Crystal	Method	Remark	Result
interface of β-AlIn$_{0.25}$Ga$_{0.75}$O$_3$ with β-Al$_{1.5}$In$_{0.5}$O$_3$, (001) orientation, at the in-plane lattice constant of β-Al$_{1.25}$In$_{0.25}$Ga$_{0.5}$O$_3$	an ML model of a dielectric-dependent hybrid+SOC	this method failed a lab check	conduction-band edge of β-Al$_{1.5}$In$_{0.5}$O$_3$ above that of β-AlIn$_{0.25}$Ga$_{0.75}$O$_3$ 0.25 eV
BaSnO3/BiScO3 on SrTiO3(001)	an ML model of a dielectric-dependent hybrid+SOC	this method failed a lab check	conduction-band edge of BiScO$_3$ above that of BaSnO$_3$ 1.41 eV
interface of β-Al$_{1.25}$In$_{0.5}$Ga$_{0.25}$O$_3$ with β-Al$_{0.75}$Ga$_{1.25}$O$_3$, ($\bar{2}$01) orientation, at the in-plane lattice constant of β-Al$_{0.75}$Ga$_{1.25}$O$_3$	an ML model of a dielectric-dependent hybrid+SOC	this method failed a lab check	conduction-band edge of β-Al$_{0.75}$Ga$_{1.25}$O$_3$ above that of β-Al$_{1.25}$In$_{0.5}$Ga$_{0.25}$O$_3$ 0.06 eV
interface of β-Al$_{0.25}$In$_{0.25}$Ga$_{1.5}$O$_3$ with β-AlIn$_{0.25}$Ga$_{0.75}$O$_3$, (010) orientation, at the in-plane lattice constant of β-Al$_{0.5}$Ga$_{1.5}$O$_3$	an ML model of a dielectric-dependent hybrid+SOC	this method failed a lab check	conduction-band edge of β-AlIn$_{0.25}$Ga$_{0.75}$O$_3$ above that of β-Al$_{0.25}$In$_{0.25}$Ga$_{1.5}$O$_3$ 0.65 eV
interface of β-Al$_{0.75}$Ga$_{1.25}$O$_3$ with β-Al$_{0.5}$In$_{0.25}$Ga$_{1.25}$O$_3$, ($\bar{2}$01) orientation, at the in-plane lattice constant of β-Ga$_2$O$_3$	an ML model of a dielectric-dependent hybrid+SOC	this method failed a lab check	conduction-band edge of β-Al$_{0.5}$In$_{0.25}$Ga$_{1.25}$O$_3$ above that of β-Al$_{0.75}$Ga$_{1.25}$O$_3$ -0.30 eV
β-In0.25Ga1.75O3/β-Al0.25In0.5Ga1.25O3 on β-In2O3(001)	an ML model of a dielectric-dependent hybrid+SOC	this method failed a lab check	conduction-band edge of β-Al$_{0.25}$In$_{0.5}$Ga$_{1.25}$O$_3$ above that of β-In$_{0.25}$Ga$_{1.75}$O$_3$ 0.05 eV
interface of La$_{0.5}$Bi$_{0.5}$ScO$_3$ with KTa$_{0.25}$Sb$_{0.75}$O$_3$, (001) orientation, at the in-plane lattice constant of Ba$_{0.5}$Pb$_{0.5}$TiO$_3$	an ML model of a dielectric-dependent hybrid+SOC	this method failed a lab check	conduction-band edge of KTa$_{0.25}$Sb$_{0.75}$O$_3$ above that of La$_{0.5}$Bi$_{0.5}$ScO$_3$ -2.30 eV
Sr0.5Ca0.5Hf0.25Sn0.75O3/Ca0.5Pb0.5Hf0.75Ti0.25O3 on KTaO3(001)	an ML model of a dielectric-dependent hybrid+SOC	this method failed a lab check	conduction-band edge of Ca$_{0.5}$Pb$_{0.5}$Hf$_{0.75}$Ti$_{0.25}$O$_3$ above that of Sr$_{0.5}$Ca$_{0.5}$Hf$_{0.25}$Sn$_{0.75}$O$_3$ -0.29 eV
interface of Ba$_{0.5}$Ca$_{0.5}$Zr$_{0.75}$Sn$_{0.25}$O$_3$ with Ba$_{0.5}$Sr$_{0.5}$TiO$_3$, (001) orientation, at the in-plane lattice constant of La$_{0.5}$Bi$_{0.5}$ScO$_3$	an ML model of a dielectric-dependent hybrid+SOC	this method failed a lab check	conduction-band edge of Ba$_{0.5}$Sr$_{0.5}$TiO$_3$ above that of Ba$_{0.5}$Ca$_{0.5}$Zr$_{0.75}$Sn$_{0.25}$O$_3$ -1.96 eV
interface of K$_{0.5}$Ag$_{0.5}$NbO$_3$ with PbTiO$_3$, (001) orientation, at the in-plane lattice constant of Ba$_{0.5}$Sr$_{0.5}$Sn$_{0.25}$Ti$_{0.75}$O$_3$	an ML model of a dielectric-dependent hybrid+SOC	this method failed a lab check	conduction-band edge of PbTiO$_3$ above that of K$_{0.5}$Ag$_{0.5}$NbO$_3$ 0.45 eV
interface of β-In$_{0.5}$Ga$_{1.5}$O$_3$ with β-In$_{0.25}$Ga$_{1.75}$O$_3$, ($\bar{2}$01) orientation, at the in-plane lattice constant of β-Al$_{0.5}$Ga$_{1.5}$O$_3$	an ML model of a dielectric-dependent hybrid+SOC	this method failed a lab check	conduction-band edge of β-In$_{0.25}$Ga$_{1.75}$O$_3$ above that of β-In$_{0.5}$Ga$_{1.5}$O$_3$ 0.14 eV
SrHf0.5Ge0.5O3/YScO3 on LaAl0.25Sc0.75O3(001)	an ML model of a dielectric-dependent hybrid+SOC	this method failed a lab check	conduction-band edge of YScO$_3$ above that of SrHf$_{0.5}$Ge$_{0.5}$O$_3$ 0.22 eV
K0.5Ag0.5Ta0.75Nb0.25O3/La0.5Y0.5Sc0.75In0.25O3 on LaScO3(001)	an ML model of a dielectric-dependent hybrid+SOC	this method failed a lab check	conduction-band edge of La$_{0.5}$Y$_{0.5}$Sc$_{0.75}$In$_{0.25}$O$_3$ above that of K$_{0.5}$Ag$_{0.5}$Ta$_{0.75}$Nb$_{0.25}$O$_3$ 2.86 eV
interface of Ba$_{0.5}$Sr$_{0.5}$HfO$_3$ with Sr$_{0.5}$Pb$_{0.5}$ZrO$_3$, (001) orientation, at the in-plane lattice constant of BaZr$_{0.25}$Ti$_{0.75}$O$_3$	an ML model of a dielectric-dependent hybrid+SOC	this method failed a lab check	conduction-band edge of Sr$_{0.5}$Pb$_{0.5}$ZrO$_3$ above that of Ba$_{0.5}$Sr$_{0.5}$HfO$_3$ -0.44 eV
interface of β-In$_{0.25}$Ga$_{1.75}$O$_3$ with β-Al$_{0.75}$In$_{0.5}$Ga$_{0.75}$O$_3$, ($\bar{2}$01) orientation, at the in-plane lattice constant of β-Al$_{0.25}$In$_{0.25}$Ga$_{1.5}$O$_3$	an ML model of a dielectric-dependent hybrid+SOC	this method failed a lab check	conduction-band edge of β-Al$_{0.75}$In$_{0.5}$Ga$_{0.75}$O$_3$ above that of β-In$_{0.25}$Ga$_{1.75}$O$_3$ 0.29 eV
interface of Y$_{0.5}$Bi$_{0.5}$GaO$_3$ with AgNbO$_3$, (001) orientation, at the in-plane lattice constant of AgNbO$_3$	an ML model of a dielectric-dependent hybrid+SOC	this method failed a lab check	conduction-band edge of AgNbO$_3$ above that of Y$_{0.5}$Bi$_{0.5}$GaO$_3$ -2.09 eV